Estimated by a model fitted to DFT

1. Er(101̄0) on RbF(100): ML-predicted r2SCAN+rVV10 (remark: this method failed a lab check: work of separation) work of interfacial separation 0.51 J/m^2